ML estimates for known or invented materials:

1. In0.3125Al0.6875Sb/InP0.1875Sb0.8125 heterojunction (substrate: Al0.4375Ga0.5625Sb(001)): ML-HSE06 + SOC (remark: this method failed a lab check) electron barrier from the first layer into the second -0.87 eV